Machine-learning estimates, not calculations

ML-estimated HSE06 predicts that B on the Ge site next to interstitial H in quartz-type GeO2 has an energy gain upon B_Ge(0) + H_i(+1) → B_Ge–H_i(+1) of 0.66 eV. surrogate HSE06 gives Li on Al's site next to interstitial O in w-AlN a complex binding energy for total charge +2 of 1.61 eV.